Values estimated by a neural network for real and hypothetical materials:

Fe55Sc13Ta32 glass | ML-r²SCAN (remark: a learned potential made the glass) | energy of formation 0.14 eV per atom
Ba3WO6 [P-1] | ML-HSE06 | predicted energy band gap 4.32 eV
Hf4TaSiAu4 [P42/n] | ML-r²SCAN | predicted energy band gap 0.00 eV
amorphous Co56Si30Al14 oxide | ML-r²SCAN (remark: a learned potential made the glass) | static relative permittivity 8.5
actinium protactinium sulfide AcPaS4 [P4/mmm, no. 123], at 300 K | ML-r2SCAN+rVV10 | phonon thermal conductivity of the isotopically pure crystal 5.2 W/(m K)
tetragonal Cu2WS4 (001) grown on orthorhombic SrZrO3 (010) | ML-r2SCAN+rVV10 with HSE06 band edges | VBO (Cu2WS4 − SrZrO3) -0.06 eV
two-layer ITe2 slab | ML-r2SCAN+rVV10 (remark: this method failed a lab check) | separation energy per unit area 0.300 J/m^2
B1 LiF (100) grown on cubic PbS (111) | ML-r2SCAN+rVV10 with HSE06 band edges | VBO (LiF − PbS) -5.74 eV
Y4AlOBi (010) [Cmcm, no. 63] | ML-r²SCAN | WF 2.89 eV
intermetallic CsIn4Ga3 [R-3m, no. 166] | ML-r²SCAN | B_0 33.9 GPa
Rh host with O solute at T = 600 K | ML-r²SCAN | grain boundary segregation free energy -1.18 eV
amorphous As90Al10 oxynitride with 30% N | ML-r²SCAN (remark: a learned potential made the glass) | ΔE_f -1.44 eV per atom
cadmium beryllium selenide CdBe2Se3 [Fdd2, no. 43], vacant cadmium site (Va_{Cd}) | ML-HSE06 (remark: further charges may be stable) | (0/+) donor level above the valence band 0.31 eV
barium indium telluride BaIn2Te4 [Cccm, no. 66], at 300 K | ML-r2SCAN+rVV10 | phonon thermal conductivity of the isotopically pure crystal 1.46 W/(m K)
Rb2Pt(CN)4 (rubidium tetracyanoplatinate(II)) [Imma, no. 74], hydrogen interstitial defect (H_{i}) | ML-r2SCAN with HSE06 band edges (remark: further charges may be stable) | (0/+) donor level above the valence band 2.33 eV
intermetallic ZrMg (110) [Pm-3m, no. 221] | ML-r²SCAN | surface energy σ 1.47 J/m^2